a-SnO2–GeO2–In2O3 (72.9 mol% SnO2, 22.9 mol% GeO2, 4.2 mol% In2O3) by ML-r2SCAN+rVV10 (remark: a learned potential made the glass) => density (d) 6.14 g/cm³
a-Mg0.64Al0.2Hf0.12Sr0.04O0.72N0.34 by ML-r2SCAN+rVV10 (remark: a learned potential made the glass) => density (d) 4.10 g/cm³
a-SnO2–Al2O3–MgO (58.2 mol% SnO2, 21.2 mol% Al2O3, 20.6 mol% MgO) by ML-r2SCAN+rVV10 (remark: a learned potential made the glass) => density (d) 5.15 g/cm³
amorphous Ti83Si12Nb5 by ML-DFT-r2SCAN (remark: a learned potential made the glass) => density (d) 4.72 g/cm³
a-La34As17Sb7Te42 (at.%) by ML-r2SCAN+rVV10 (remark: a learned potential made the glass) => density (d) 5.95 g/cm³
a-SrO–Al2O3–SiO2 (60.5 mol% SrO, 23.5 mol% Al2O3, 16 mol% SiO2) by ML-r2SCAN+rVV10 (remark: a learned potential made the glass) => density (d) 3.72 g/cm³
In88Ga12 metallic glass (at.%) by ML-r2SCAN+rVV10 (remark: a learned potential made the glass) => density (d) 6.40 g/cm³
a-Ta17Si12As5Se66 (at.%) by ML-r2SCAN+rVV10 (remark: a learned potential made the glass) => density (d) 5.19 g/cm³
a-Sr0.73Al0.27O0.6N0.35 by ML-r2SCAN+rVV10 (remark: a learned potential made the glass) => density (d) 4.14 g/cm³
a-Fe44Sc9Si21B26 (at.%) by ML-DFT-r2SCAN (remark: a learned potential made the glass) => density (d) 5.63 g/cm³
a-P2O5–BaO (44.9 mol% P2O5, 55.1 mol% BaO) by ML-r2SCAN+rVV10 (remark: a learned potential made the glass) => density (d) 3.92 g/cm³
a-HfO2-ZrO2-SiO2 (molar ratio 88:6:6) by ML-r2SCAN+rVV10 (remark: a learned potential made the glass) => density (d) 8.86 g/cm³
a-Ta2O5–GeO2–SiO2–La2O3 (28.5 mol% Ta2O5, 54.3 mol% GeO2, 13.2 mol% SiO2, 4 mol% La2O3) by ML-r2SCAN+rVV10 (remark: a learned potential made the glass) => density (d) 5.55 g/cm³
a-Ge44Si15Te28S13 (at.%) by ML-r2SCAN+rVV10 (remark: a learned potential made the glass) => density (d) 4.57 g/cm³
amorphous Si78Zn10Mg6Al6 oxide by ML-r2SCAN+rVV10 (remark: a learned potential made the glass) => density (d) 2.50 g/cm³
amorphous Co67Si28Hf5 oxide by ML-r2SCAN+rVV10 (remark: a learned potential made the glass) => density (d) 4.61 g/cm³
a-Ge21Te43S36 (at.%) by ML-r2SCAN+rVV10 (remark: a learned potential made the glass) => density (d) 4.27 g/cm³
a-Ti12Si70B18 (at.%) by ML-DFT-r2SCAN (remark: a learned potential made the glass) => density (d) 3.95 g/cm³
amorphous Bi95B5 oxide by ML-r2SCAN+rVV10 (remark: a learned potential made the glass) => density (d) 8.23 g/cm³
a-In2O3-ZnO-SnO2 (molar ratio 34.2:34.9:30.9) by ML-r2SCAN+rVV10 (remark: a learned potential made the glass) => density (d) 6.58 g/cm³
amorphous Zr49Co35B16 by ML-DFT-r2SCAN (remark: a learned potential made the glass) => density (d) 7.12 g/cm³
a-In19Te24S57 (at.%) by ML-r2SCAN+rVV10 (remark: a learned potential made the glass) => density (d) 4.31 g/cm³
a-Ge17Sb5Te22Se56 (at.%) by ML-r2SCAN+rVV10 (remark: a learned potential made the glass) => density (d) 4.67 g/cm³
a-Ge19As18Te24Se39 (at.%) by ML-r2SCAN+rVV10 (remark: a learned potential made the glass) => density (d) 4.68 g/cm³
a-Si11Sb37Te52 (at.%) by ML-r2SCAN+rVV10 (remark: a learned potential made the glass) => density (d) 5.42 g/cm³
amorphous N66La34 oxynitride with 47% N by ML-r2SCAN+rVV10 (remark: a learned potential made the glass) => density (d) 4.64 g/cm³
amorphous Al57Mg43 oxynitride with 48% N by ML-r2SCAN+rVV10 (remark: a learned potential made the glass) => density (d) 2.93 g/cm³
Fe64Zr19B17 metallic glass (at.%) by ML-DFT-r2SCAN (remark: a learned potential made the glass) => density (d) 7.15 g/cm³
a-Al2O3–Ta2O5 (52 mol% Al2O3, 48 mol% Ta2O5) by ML-r2SCAN+rVV10 (remark: a learned potential made the glass) => density (d) 5.89 g/cm³
a-Ga8Te92 (at.%) by ML-r2SCAN+rVV10 (remark: a learned potential made the glass) => density (d) 5.65 g/cm³
a-W34Se32S34 (at.%) by ML-r2SCAN+rVV10 (remark: a learned potential made the glass) => density (d) 7.15 g/cm³
a-Al2O3–SnO2–In2O3–SiO2 (23.1 mol% Al2O3, 37.8 mol% SnO2, 16.8 mol% In2O3, 22.4 mol% SiO2) by ML-r2SCAN+rVV10 (remark: a learned potential made the glass) => density (d) 5.00 g/cm³